Estimated by a model fitted to DFT

| crystal | functional | remark | W<sub>sep</sub> [J/m^2] |
|---|---|---|---|
| Sn (100) in contact with CaSnO<sub>3</sub> (001) | ML-estimated r2SCAN+rVV10 | this method failed a lab check: a work of adhesion's change between two substrates | 1.01 |
| CoSi (111) on a Ti<sub>2</sub>AlN (0001) substrate | ML-estimated r2SCAN+rVV10 | - | 5.35 |
| MoC (10-10) on a LaRu<sub>2</sub> (110) substrate | ML-estimated r2SCAN+rVV10 | - | 4.56 |
| P-3m1 Nd2O2S(0001) on R-3m NaInSe2(11-20) | ML-estimated r2SCAN+rVV10 | - | 0.66 |
| Cmcm NbB(010) on Pnma Ca2GeO4(100) | ML-estimated r2SCAN+rVV10 | this method failed a lab check: work of separation | 1.32 |
| Rb<sub>2</sub>CaH<sub>4</sub> (001) on a tetragonal PbTiO<sub>3</sub> (100) substrate | ML-estimated r2SCAN+rVV10 | - | 0.55 |
| CoPt (001) on a ZnGeP<sub>2</sub> (100) substrate | ML-estimated r2SCAN+rVV10 | this method failed a lab check: work of separation | 2.95 |
| Mo<sub>3</sub>Ga (111) on a Ca<sub>3</sub>GeO (011) substrate | ML-estimated r2SCAN+rVV10 | this method failed a lab check: work of separation | 2.79 |
| Ag (001) in contact with B-terminated ScB<sub>2</sub> (0001) | ML-estimated r2SCAN+rVV10 | this method has passed no lab check, and failed one on pairs that react | 2.89 |
| Zr<sub>5</sub>Ge<sub>3</sub> (0001) on a CoAl (100) substrate | ML-estimated r2SCAN+rVV10 | - | 4.8 |
| cubic ZrO<sub>2</sub> (110) on an OsP<sub>2</sub> (001) substrate | ML-estimated r2SCAN+rVV10 | - | 1.5 |
| KF (100) on a ScPtSb (110) substrate | ML-estimated r2SCAN+rVV10 | - | 0.61 |
| P63/mmc NiAs(10-11) on R-3m PtTe(0001) | ML-estimated r2SCAN+rVV10 | - | 1.21 |
| Nb<sub>3</sub>Ge (111) on a hexagonal La (0001) substrate | ML-estimated r2SCAN+rVV10 | - | 2.81 |
| ScAlO<sub>3</sub> (001) on a cubic CdS (110) substrate | ML-estimated r2SCAN+rVV10 | - | 0.77 |
| R-3m Ti5Al2C3(0001) on Immm V3B4(001) | ML-estimated r2SCAN+rVV10 | - | 4.34 |
| BaNb<sub>4</sub>O<sub>6</sub> (001) on a hexagonal NbN (10-10) substrate | ML-estimated r2SCAN+rVV10 | - | 2.29 |
| TiAl (110) on a Ru<sub>2</sub>Si (001) substrate | ML-estimated r2SCAN+rVV10 | - | 4.08 |
| WN (10-10) on a Ho (10-10) substrate | ML-estimated r2SCAN+rVV10 | - | 3.49 |
| Fm-3m YB12(110) on R-3c PrAlO3(11-20) | ML-estimated r2SCAN+rVV10 | this method failed a lab check: work of separation | 2.57 |
| tetragonal YSi<sub>2</sub> (101) on a Sm<sub>2</sub>O<sub>2</sub>Te (102) substrate | ML-estimated r2SCAN+rVV10 | this method failed a lab check: work of separation | 1.29 |
| IrGe<sub>4</sub> (0001) on a PtTe<sub>2</sub> (0001) substrate | ML-estimated r2SCAN+rVV10 | - | 0.86 |
| ZrGe<sub>2</sub> (010) on a Ta<sub>2</sub>B (001) substrate | ML-estimated r2SCAN+rVV10 | - | 4.73 |
| Nb<sub>3</sub>Au (111) on a LaGa<sub>2</sub> (0001) substrate | ML-estimated r2SCAN+rVV10 | - | 3.93 |